Machine-learning estimates, not calculations

| Crystal | Theory | Remark | Result |
|---|---|---|---|
| SrTl(110) (Pm$\bar{3}$m)/CuI(110) (F$\bar{4}$3m) interface | estimated r2SCAN+rVV10 | this method failed a lab check: work of separation | work of interfacial separation 1.1 J/m² |
| NbFeSb(110) (F$\bar{4}$3m)/BaTiO$_{3}$(100) (P4mm) interface | estimated r2SCAN+rVV10 | - | work of interfacial separation 1.74 J/m² |
| LiCl(001)/Re(0001) interface | estimated r2SCAN+rVV10 | this method failed a lab check: a work of adhesion's change between two substrates | work of separation (WoS) 0.34 J/m² |
| NiGe(101) (Pnma)/CaF$_{2}$(111) (Fm$\bar{3}$m) interface | estimated r2SCAN+rVV10 | this method failed a lab check: work of separation | work of interfacial separation 0.34 J/m² |
| HfN(100) (Fm$\bar{3}$m)/ZnPtF$_{6}$(12$\bar{3}$2) (R$\bar{3}$) interface | estimated r2SCAN+rVV10 | this method failed a lab check: work of separation | work of interfacial separation 4.11 J/m² |
| TaMoN(001) (P4/nmm)/BaHBr(001) (P4/nmm) interface | estimated r2SCAN+rVV10 | this method failed a lab check: work of separation | work of interfacial separation 0.71 J/m² |
| Pt(100) (Fm$\bar{3}$m)/TiAlN$_{2}$(110) (P4/mmm) [rock salt (100)] interface | estimated r2SCAN+rVV10 | - | work of interfacial separation 3.29 J/m² |
| Nb$_{2}$O$_{5}$(001) (C2/c)/ZnV$_{2}$O$_{6}$(10$\bar{1}$) (C2/m) interface | estimated r2SCAN+rVV10 | - | work of interfacial separation 0.85 J/m² |
| AlN(0001)A (P6$_{3}$mc)/Hf$_{2}$N$_{2}$S(0001) (P$\bar{3}$m1) interface | estimated r2SCAN+rVV10 | - | work of interfacial separation 3.61 J/m² |
| YSi$_{2}$(11$\bar{2}$0) (P6/mmm)/Ir$_{2}$P(111) (Fm$\bar{3}$m) interface | estimated r2SCAN+rVV10 | - | work of interfacial separation 3.41 J/m² |
| CaGeN$_{2}$(100) (I$\bar{4}$2d)/KErTe$_{2}$(10$\bar{1}$1) (R$\bar{3}$m) interface | estimated r2SCAN+rVV10 | - | work of interfacial separation 0.85 J/m² |
| Rh$_{2}$P(111) (Fm$\bar{3}$m)/ZnS(111)B (F$\bar{4}$3m) interface | estimated r2SCAN+rVV10 | this method failed a lab check: work of separation | work of interfacial separation 1.71 J/m² |
| Be(0001) (P6$_{3}$/mmc)/Hf$_{2}$S(10$\bar{1}$0) (P6$_{3}$/mmc) interface | estimated r2SCAN+rVV10 | - | work of interfacial separation 2.25 J/m² |
| Cmcm Pd3S(111) on P42/ncm AuBr(001) | estimated r2SCAN+rVV10 | this method failed a lab check: work of separation | work of interfacial separation 0.65 J/m² |
| YPd$_{3}$(110) (Pm$\bar{3}$m)/MgAg(111) (Pm$\bar{3}$m) interface | estimated r2SCAN+rVV10 | - | work of interfacial separation 3.29 J/m² |
| IrO$_{2}$(101)/Ta(110) interface | estimated r2SCAN+rVV10 | this method has passed no lab check, and failed one on pairs that react | work of separation (WoS) 5.6 J/m² |
| Ti$_{6}$Ge$_{5}$(010) (Ibam)/Ni$_{3}$Sn$_{4}$(100) (C2/m) interface | estimated r2SCAN+rVV10 | - | work of interfacial separation 2.59 J/m² |
| Zr$_{2}$InN(0001) (P6$_{3}$/mmc)/KYS$_{2}$(10$\bar{1}$4) (R$\bar{3}$m) interface | estimated r2SCAN+rVV10 | this method failed a lab check: work of separation | work of interfacial separation 1.24 J/m² |
| NbSb$_{2}$(10$\bar{1}$) (C2/m)/MoB$_{2}$(01$\bar{1}$2) (R$\bar{3}$m) interface | estimated r2SCAN+rVV10 | - | work of interfacial separation 1.98 J/m² |
| Mo$_{3}$Si(110) (Pm$\bar{3}$n)/MgRh$_{2}$O$_{4}$(110) (Fd$\bar{3}$m) interface | estimated r2SCAN+rVV10 | this method failed a lab check: work of separation | work of interfacial separation 4.28 J/m² |
| AuSn(0001) (P6$_{3}$/mmc)/BaO$_{2}$H$_{2}$(001) (P2$_{1}$/c) interface | estimated r2SCAN+rVV10 | this method failed a lab check: work of separation | work of interfacial separation 0.56 J/m² |
| VB$_{2}$(10$\bar{1}$2) (P6/mmm)/Sr$_{4}$P$_{2}$O(001) (I4/mmm) interface | estimated r2SCAN+rVV10 | this method failed a lab check: work of separation | work of interfacial separation 1.64 J/m² |
| YbPd(110) (Pm$\bar{3}$m)/Ge(110) (Fd$\bar{3}$m) interface | estimated r2SCAN+rVV10 | this method failed a lab check: work of separation | work of interfacial separation 2.27 J/m² |
| P63/mcm Y5Si3(10-10) on Pnnm CaCl2(010) | estimated r2SCAN+rVV10 | this method failed a lab check: work of separation | work of interfacial separation 0.88 J/m² |